Estimates, from a fitted model

For each compound: ML-estimated formation enthalpy [eV/atom]; ML-estimated volume per atom [Å^3]; ML-estimated Debye temperature Θ_D [K]; ML-estimated highest optical mode frequency [cm⁻¹]
SbN | 0.20, 16.86, 305, 590
Sr3O4 | -2.72, 16.31, 379, 561
S4Ni9 (P21/c) | -0.36, 12.44, 365, 375
Sc0.16In0.84N | -0.39, 14.98, 403, 639
NiBr0.04Cl1.96 | -1.05, 20.5, 229, 356
MgBaO2 (R-3m) | -2.94, 15.72, 394, 572
KBr2 | -1.34, 35.2, 130, 213
Mg3Yb5 (P63/mcm) | -0.13, 32.9, 162, 181
ZnO0.8S0.2 | -1.64, 13.46, 394, 540
CoAg | 0.25, 14.32, 279, 231
CdZn3N | 0.04, 14.85, 285, 386
In2As4Se3S10 | -0.26, 25.1, 184, 410
MnGaScF8 | -3.38, 13.33, 422, 670
Pt5Ir4 | 0.06, 14.65, 318, 195
InTb3O | -1.56, 22.0, 277, 349
VSeCl3F6 (P21/c) | -1.79, 19.00, 179, 787
Lu3La5O12 | -3.81, 15.69, 381, 604
NNi | 0.13, 8.90, 523, 557
Os2Nb | -0.11, 15.43, 354, 262
PbVNi2 | -0.03, 14.25, 194, 204
CSe | 0.64, 25.8, 123, 1231
Ga2Ti | -0.44, 15.83, 434, 278
MnS2O6 | -1.63, 13.78, 334, 1203
Rb9GdGa3P7 | -0.66, 32.2, 186, 336